orthorhombic La2SiO5 (Pnma) | ML-DFT (r2SCAN) | birefringence Δn 0.034
Y12In3Al (P4/mmm) | ML-DFT (r2SCAN) | (ρλ)_max (worst transport axis) 29.5 ×10⁻¹⁶ Ω m²
Cu6TaVS8 (P-4m2) | ML-DFT (r2SCAN) | maximum e31,f 0.130 C/m2
monoclinic KInF3 (C2/m) | ML-DFT (r2SCAN) | cohesive energy Ec 3.89 eV per atom
monoclinic H2Sn2O3 (C2) | ML-r2SCAN+D4 | volumetric mass density 4.91 g/cc
interface of InGaSb (In fraction 0.3125) with AlPSb (Sb fraction 0.6875), strained to In0.25Al0.75Sb (001) | ML-HSE06 with spin–orbit coupling | estimated Eg(AlP0.3125Sb0.6875) 0.77 eV
CaCePd2 (R-3c) | ML-DFT (r2SCAN) | net magnetization 0.141 μB/atom
rhombohedral Cs4Ca6Tl3I3Cl22 (R-3m) | ML-r2SCAN+rVV10 shifted to the HSE06 gap | photon energy hν at the 10 per micron onset of direct absorption 2.99 eV
Sb4GeSeS2 (P2/m) | ML-DFT (r2SCAN) | elastic stiffness constant C11 71 GPa
Ba5Cd3Sn2F20 (P-1) | ML-r2SCAN+U shifted to the HSE06 gap | c-axis refractive index at 589 nm 1.69
Ti3ZrC (C2/m) | ML-DFT (r2SCAN) | transverse sound velocity 3.40 km s⁻¹
monoclinic Sr3TeS2 (C2/c) | ML-r2SCAN+rVV10 shifted to the HSE06 gap | Abbe value 12.8